Estimates, from a fitted model

Columns: ML-estimated enthalpy of formation [eV/atom]; ML-estimated melting point [kelvins]; ML-estimated mean atomic volume [Å^3]
SePF7: -2.23, 310, 15.36
Rh4Se: -0.07, 1535, 14.76
Zn2S8Te3: -0.28, 743, 24.6
Fe(HSe)3: -0.20, 571, 16.90
Tm2Fe3Ge5: -0.48, 1406, 16.15
Ba2SeO4: -2.46, 1524, 18.62
Pr2Mo2O7 (Fd-3m): -2.84, 1928, 12.89
NaC8: 0.04, 1735, 10.57
Ag9P3Ir2S13: -0.30, 1029, 20.4
CsClO2F2: -1.13, 382, 20.3
tungsten(V) fluoride: -2.57, 501, 14.51
VS1.0326O0.0104: -1.15, 2084, 14.00
Ag8Ru: 0.15, 1129, 16.80
NaO2Sr: -2.20, 1551, 14.81
Ge0.71Ti0.29O2: -2.31, 1530, 10.16
Na(KSe)2 (I4/mmm): -1.19, 1002, 30.2
Cs2Pt(IBr2)2 (I4/mmm): -1.10, 747, 36.0
CeGa3 (Pm-3m): -0.59, 1468, 20.7
TbCu5.2Ga6.8: -0.29, 1072, 15.00
EuDy3Br12: -2.13, 971, 32.7
Hf2SeN2: -1.89, 2559, 14.96
PtTm3: -0.79, 1693, 25.4
K2TcCl6: -1.61, 833, 26.4
Al2GeO5: -2.93, 1983, 10.66
Lu2GeC: -0.77, 2098, 18.55
Rh2W: -0.24, 2266, 14.20
TmAl2H9: -0.18, 789, 9.73
RuS4O11: -1.24, 551, 14.63
Ca0.28Fe0.72O: -1.97, 1673, 11.19
Ca(HS)2: -1.09, 847, 18.38
BaLiN (Pnma): -0.57, 1053, 19.76
RbGaH4: -0.23, 467, 17.15